- a-Ti$_{0.72}$Nb$_{0.21}$Pb$_{0.07}$O$_{2.04}$: ML-r2SCAN+rVV10 (remark: a learned potential made the glass) formation energy E$_f$ -3.11 eV per atom
- amorphous Al72Ta28 oxide: ML-r2SCAN+rVV10 (remark: a learned potential made the glass) formation energy E$_f$ -3.15 eV per atom
- amorphous Sn72In19Ca9 oxide: ML-r2SCAN+rVV10 (remark: a learned potential made the glass) formation energy E$_f$ -1.85 eV per atom
- a-B$_{0.57}$Hf$_{0.31}$Al$_{0.12}$O$_{1.66}$: ML-r2SCAN+rVV10 (remark: a learned potential made the glass) formation energy E$_f$ -3.02 eV per atom
- amorphous boron-hydrogen (66 at.% B and 34 at.% H, 1.820 g/cc): ML-r2SCAN+rVV10 (remark: a learned potential made the glass) formation energy E$_f$ 0.09 eV per atom
- amorphous Ni96Ti4 oxide: ML-r2SCAN+rVV10 (remark: a learned potential made the glass) formation energy E$_f$ -1.41 eV per atom
- amorphous P69As31 oxide: ML-r2SCAN+rVV10 (remark: a learned potential made the glass) formation energy E$_f$ -1.97 eV per atom
- a-Ge$_{0.8}$In$_{0.11}$Zn$_{0.07}$Al$_{0.02}$O$_{1.86}$: ML-r2SCAN+rVV10 (remark: a learned potential made the glass) formation energy E$_f$ -1.73 eV per atom
- amorphous Ta82B18: ML-r²SCAN (remark: a learned potential made the glass) formation energy E$_f$ -0.03 eV per atom
- a-Si$_{0.61}$B$_{0.21}$Zr$_{0.18}$O$_{1.9}$: ML-r2SCAN+rVV10 (remark: a learned potential made the glass) formation energy E$_f$ -2.99 eV per atom
- a-Si$_{0.73}$Na$_{0.14}$Ti$_{0.13}$O$_{1.79}$: ML-r2SCAN+rVV10 (remark: a learned potential made the glass) formation energy E$_f$ -2.96 eV per atom
- amorphous Al46Sc31Hf12Si11 oxynitride with 31% N: ML-r2SCAN+rVV10 (remark: a learned potential made the glass) formation energy E$_f$ -2.79 eV per atom
- amorphous Hf67Ga33 oxide: ML-r2SCAN+rVV10 (remark: a learned potential made the glass) formation energy E$_f$ -3.22 eV per atom
- a-Zn$_{0.58}$Ga$_{0.3}$Te$_{0.12}$O$_{1.27}$: ML-r2SCAN+rVV10 (remark: a learned potential made the glass) formation energy E$_f$ -1.71 eV per atom
- amorphous Na88Fe12 oxide: ML-r2SCAN+rVV10 (remark: a learned potential made the glass) formation energy E$_f$ -1.69 eV per atom
- amorphous hafnium aluminum oxynitride (Al/(Hf+Al) = 0.23, N/(N+O) = 0.14): ML-r2SCAN+rVV10 (remark: a learned potential made the glass) formation energy E$_f$ -3.32 eV per atom